Estimates, from a fitted model

# ML-estimated bandgap [eV]; ML-estimated thermal conductivity [W/(m K)]; ML-estimated isotropic shear modulus [GPa]
CsSn₀.₉₄Ge₀.₀₆Br₃: 1.79, 0.499, 8
GaAgSnS4 [I-42d]: 2.37, 0.87, 18
CdNdIO₂: 3.43, 1.93, 27
Al3PS7: 3.43, 2.42, 17
Ba₀.₁₅Sr₁.₈₅GdInTe₅: 1.39, 0.67, 17
In₀.₆Ga₁.₄CdSe₄: 2.24, 1.49, 19
Cu₁.₇₃Ag₀.₂₇ZnSnSe₄: 1.00, 2.23, 24
LiCu₂PS₄: 2.84, 1.94, 27
SrCa₇Si₄: 1.25, 1.48, 25
Ba1.84Sr0.16B2O5: 5.58, 2.09, 25
RbPbCO₃F: 4.30, 0.89, 17
Ba₃Pr₂Bi₄O₁₂: 2.66, 1.00, 35
fluorine (F): 6.13, 2.33, 3.5
monoclinic silicon difluoride (SiF₂) [C2/c, no. 15]: 5.93, 3.65, 10
Na₀.₃K₀.₇AsSe₂: 1.92, 0.83, 9
tetragonal Cs₄Mn₀.₄Cd₀.₆I₆ [P4/mnc, no. 128]: 3.83, 0.455, 5.4